{"formula": "AlPtMgBa", "sg": "R3m, #160", "xc": "ML-r²SCAN", "bulk modulus [GPa]": 44.8}